Al3Co/HfO2 interface, with 2 interfacial O atoms per nm²
functional: ML-r²SCAN
remark: a learned potential made the glass; this method failed a lab check
effective work function: 3.56 eV

crystalline Ti3YN4/HfO2 interface
functional: ML-r²SCAN
remark: a learned potential made the glass; this method failed a lab check
effective work function: 3.54 eV

crystalline Nb3Ta/ZrO2 interface, with 7 interfacial O atoms per nm²
functional: ML-r²SCAN
remark: a learned potential made the glass; this method failed a lab check
effective work function: 3.88 eV

MoRh/HfO2 interface, with 7 interfacial O atoms per nm²
functional: ML-r²SCAN
remark: a learned potential made the glass; this method failed a lab check
effective work function: 5.16 eV